Surrogate-model predictions for known or invented materials (not first-principles results)

Q: What does ML-r2SCAN+rVV10 give for non-crystalline 71SiO$_{2}$–25.8B$_{2}$O$_{3}$–3.2In$_{2}$O$_{3}$ (mol%) (remark: a learned potential made the glass)?
A: The mass per unit volume is 2.27 g/cm³.